Estimated by a model fitted to DFT

At the surrogate r2SCAN+rVV10 level, a Mo (110) coating on LaB6 (111) (remark: this method has passed no lab check, and failed one on pairs that react) shows a separation work of 3.3 J/m².

At the surrogate r2SCAN+rVV10 level, P-3m1 Nd2O2S(0001) on R-3m Tl2O(0001) shows an ideal work of separation (W_sep) of 0.5 J/m².